Calculated results with some random noise added

{"compound": "diamond (C)", "system": "substitutional O atom adjacent to a substitutional O atom", "method": "approximate hybrid DFT (HSE06)", "pair binding energy (O(C)⁻¹ + O(C)⁰ -> (O(C)–O(C))⁻¹, positive = bound) [eV]": 4.84}
{"compound": "MgO", "space_group": "Fm-3m", "system": "Al on Mg's site next to Ga on Mg's site", "method": "approximate hybrid DFT (HSE06)", "pair binding energy (Al(Mg)⁺¹ + Ga(Mg)⁺¹ -> (Al(Mg)–Ga(Mg))⁺², positive = bound) [eV]": -0.71}